Neural-network predictions for materials that may not exist (not simulated directly):

| Crystal | Space group | Case | Theory | Remark | Result |
|---|---|---|---|---|---|
| Na2LiAs | P63/mmc | (0001) surface, from the bulk band edges | ML-r²SCAN | - | ionization potential 2.39 eV |
| junction between In0.25Al0.625Ga0.125As0.25P0.75 and Al0.625Ga0.375As0.4375Sb0.5625, pseudomorphic on AlAs0.125P0.875(110) | - | - | ML-HSE06 with spin–orbit coupling | this method failed a lab check | ΔEv (first layer relative to the second layer) -1.23 eV |